Estimated by a model fitted to DFT

Calculations on cubic Ir(111)/hexagonal CaIn2P2(0001) with ML-predicted r²SCAN+rVV10 (remark: this method failed a lab check: work of separation) yield an interfacial work of separation of 2.89 J/m^2.
Calculations on trigonal ZrS2(0001)/cubic C(110) with ML-predicted r²SCAN+rVV10 yield an interfacial work of separation of 0.32 J/m^2.